Surrogate-model predictions for possibly hypothetical materials

crystal, symmetry, case, method, remark, result
amorphous SiO2/HfO2 interface modified by an oxide layer of 75 at.% Ge and 25 at.% Li on a cation basis, -, -, ML-r2SCAN, a learned potential made the glass; this method failed a lab check; the HfO2 is largely crystalline, Vth change -0.39 V
B76N24 glass (density 2.943 g/cm³), -, -, ML-r²SCAN+rVV10, a learned potential made the glass, ΔE_form -0.2 eV per atom
cubic NaBa3SiS3, I-43m, -, ML-r2SCAN, -, estimated bandgap 1.5 eV
Mg5TaN5, C2/m, -, ML-r2SCAN, -, effective hole mass 0.9 m_0
rhombohedral TiTa4VW4, R-3m, -, ML-HSE06, -, estimated bandgap 0.0 eV
amorphous SiO2/HfO2 interface modified by an oxide layer of 75 at.% Y and 25 at.% Rb on a cation basis, -, -, ML-r2SCAN, a learned potential made the glass; this method failed a lab check; the HfO2 is largely crystalline, Vth change -0.87 V
rhombohedral H2Si2O3, R-3, "O vacancy hopping, ion charge: -2, path: the easiest", ML-HSE06 on a learned potential's paths, -, diffusion barrier 0.9 eV
tetragonal PdSb2O4 (001), P4/ncc, -, ML-r2SCAN, -, work function 4.5 eV